| Compound | Space group | Functional | CIE 1976 lightness |
|---|---|---|---|
| Ir2RuPt3Rh | P6_3/mmc | ML-r2SCAN | 90.2 |